## Ge7Sb4Te (P4/nmm)
ML-r2SCAN+rVV10 results
bulk elastic modulus: 46.1 GPa

## CuRhSe2S2 (P21/c)
ML-r²SCAN results
enthalpy of formation: -0.36 eV atom⁻¹